These calculated values have been blurred a little, so none is exact.

Approximate HSE06 with spin–orbit coupling | the AlAs/AlAs1−xPx (x = 0.625) heterojunction on GaAs(001) | conduction band lineup (AlAs0.375P0.625 measured from AlAs) | -0.05 eV
In the case of Pm-3m HfIr3(100) on I-42m Cu2CdSnS4(001) (remark: this method failed a lab check: work of separation), the work of separation W_sep from approximate r²SCAN+rVV10 is about 2.10 J m⁻².
Result for the complex formed by substitutional carbon on the silicon site and substitutional carbon on the silicon site in alpha-quartz silicon dioxide (P3221) (remark: C_Si–C_Si(0) may not be converged), approximate HSE06 hybrid DFT level, binding energy of the complex (neutral pair from neutral constituents, energy cost of separating the pair): -0.4 eV.
For platinum diffusing interstitially in hexagonal lanthanum(III) oxide (2+ charge state), the approximate r2SCAN meta-GGA Em in the (0 0 1) plane is 1.60 eV.
The approximate PBE0 (3−/1−) defect level above the top of the valence band for C on O's site next to interstitial H in monoclinic HfO2 (P21/c) is 5.8 eV.
We consider Mo0.25W0.75S2 on WTe2 (remark: this method failed a lab check: barrier for holes), for which the approximate r²SCAN+rVV10 with HSE06 band edges valence band lineup (WTe2 measured from Mo0.25W0.75S2) is about 1.25 eV.
The approximate r2SCAN meta-GGA data give the Em (3D, upper bound) for hydrogen diffusing interstitially in rhombohedral yttrium oxide fluoride (1+ charge state) as 1.40 eV.
System: the Mg-on-Al or Mg-on-Ga substitutional defect at the interface of Al0.25Ga0.75As on (001) GaAs (0.78·10¹⁴ at./cm²); functional: approximate r2SCAN meta-GGA; interfacial segregation energy relative to bulk Al0.25Ga0.75As: -0.04 eV.
In this work, the (1−/0) defect level above the top of the valence band for the complex formed by a substitutional nitrogen impurity and a substitutional silicon impurity in carbon (C) (Fd-3m) at the approximate r2SCAN meta-GGA level is 3.58 eV.
Result for the complex formed by substitutional fluorine on the oxygen site and substitutional sulfur on the oxygen site in β-gallia, approximate HSE06 hybrid DFT level, binding energy of the complex (Fermi energy at the conduction band edge, energy cost of separating the pair): 0.13 eV.
